Machine-learning estimates, not calculations

| crystal | functional | remark | result |
|---|---|---|---|
| Fm-3m Ir(100) on P4/mmm CuAu(110) | ML-estimated r2SCAN+rVV10 | - | ideal work of separation (W_sep) 4.3 J/m² |
| rock-salt NbN (100)/orthorhombic WP2 (021) stack | ML-estimated r2SCAN+rVV10 | - | ideal work of separation (W_sep) 1.9 J/m² |
| cubic Cu3VS4 (110)/monoclinic Cu2GeSe3 (010) stack | ML-estimated r2SCAN+rVV10 | - | ideal work of separation (W_sep) 0.7 J/m² |
| hexagonal Zr (0001)/A15 Nb3Au (100) stack | ML-estimated r2SCAN+rVV10 | - | ideal work of separation (W_sep) 3.9 J/m² |
| Fm-3m Co2FeAl(110) on Cmcm CaAg(001) | ML-estimated r2SCAN+rVV10 | - | ideal work of separation (W_sep) 2.4 J/m² |
| Pnnm PtGe2(110) on P42/mnm GeO2(110) | ML-estimated r2SCAN+rVV10 | this method failed a lab check: work of separation | ideal work of separation (W_sep) 0.9 J/m² |
| Fm-3m ScS(100) on P63/mmc ZrNi3(10-11) | ML-estimated r2SCAN+rVV10 | - | ideal work of separation (W_sep) 2.5 J/m² |
| P63/mmc Zr(0001) on Fm-3m TbTe(100) | ML-estimated r2SCAN+rVV10 | - | ideal work of separation (W_sep) 1.9 J/m² |
| trirutile-type MgTa2O6 (100)/cubic CaSe (100) stack | ML-estimated r2SCAN+rVV10 | - | ideal work of separation (W_sep) 0.5 J/m² |
| CsCl-type TiRe (100)/orthorhombic LaYO3 (100) stack | ML-estimated r2SCAN+rVV10 | this method failed a lab check: work of separation | ideal work of separation (W_sep) 2 J/m² |
| Pnma NiSi(001) on Pm-3n Mo3Ge(110) | ML-estimated r2SCAN+rVV10 | - | ideal work of separation (W_sep) 4.6 J/m² |
| tetragonal Nb3B2 (110)/TiSi2 (010) [Fddd] stack | ML-estimated r2SCAN+rVV10 | - | ideal work of separation (W_sep) 3.5 J/m² |
| HfGeO4 (001) with a Tl (0001) overlayer | ML-estimated r2SCAN+rVV10 | this method failed a lab check: a work of adhesion's change between two substrates | separation work 0.5 J/m² |
| tetragonal Pt2Si (112)/cubic SrTiO3 (110) stack | ML-estimated r2SCAN+rVV10 | this method failed a lab check: work of separation | ideal work of separation (W_sep) 1.3 J/m² |
| cubic ZrN (100)/tetragonal ZrSiS (001) stack | ML-estimated r2SCAN+rVV10 | - | ideal work of separation (W_sep) 1.4 J/m² |
| P42/mnm RuO2(110) on Cmcm NiB(110) | ML-estimated r2SCAN+rVV10 | - | ideal work of separation (W_sep) 2.1 J/m² |
| tetragonal Ti5Te4 (100)/body-centered cubic Mo (110) stack | ML-estimated r2SCAN+rVV10 | - | ideal work of separation (W_sep) 1.7 J/m² |
| face-centered cubic Th (111)/body-centered cubic Na (111) stack | ML-estimated r2SCAN+rVV10 | - | ideal work of separation (W_sep) 0.8 J/m² |
| P4/nbm BaAl2Te4(100) on P63mc CdS(10-10) | ML-estimated r2SCAN+rVV10 | - | ideal work of separation (W_sep) 0.3 J/m² |
| cubic Li2S (111)/SnSe (100) [Pnma] stack | ML-estimated r2SCAN+rVV10 | - | ideal work of separation (W_sep) 0.3 J/m² |
| hexagonal Nb5N6 (10-10)/kesterite-type Cu2ZnSnS4 (100) stack | ML-estimated r2SCAN+rVV10 | this method failed a lab check: work of separation | ideal work of separation (W_sep) 2.1 J/m² |
| Pm-3m Pd3Sn(100) on Pm-3m TmAu(100) | ML-estimated r2SCAN+rVV10 | - | ideal work of separation (W_sep) 4 J/m² |
| tetragonal WSi2 (110)/cubic Laves phase YRh2 (111) stack | ML-estimated r2SCAN+rVV10 | - | ideal work of separation (W_sep) 3.6 J/m² |
| I4/mmm Th2N2Te(101) on P-3m1 Sm2O2S(0001) | ML-estimated r2SCAN+rVV10 | - | ideal work of separation (W_sep) 1.1 J/m² |